A fitted model's guesses for materials that may not exist (not first-principles results)

Ca9Sc3In2SnAu16 [P6/mmm] by ML-r²SCAN → compression modulus 72 GPa
Mg2Fe2Ga [P4/mbm] by ML-r²SCAN → compression modulus 73 GPa
Hf2Ag3Bi9Pd4 intermetallic [I212121] by ML-r²SCAN → compression modulus 74 GPa
SrInCoSn3 [Imm2] by ML-r²SCAN+rVV10 → compression modulus 56 GPa
LaIrPd intermetallic [Imma] by ML-r²SCAN → compression modulus 149 GPa
Y10Sb4O3 [I4/mmm] by ML-r²SCAN+rVV10 → compression modulus 88 GPa
ordered ScAgTe0.5SeS0.5 [Fdd2] by ML-r²SCAN+rVV10 → compression modulus 65 GPa
CuPd2 intermetallic [I4/mmm] by ML-r²SCAN → compression modulus 176 GPa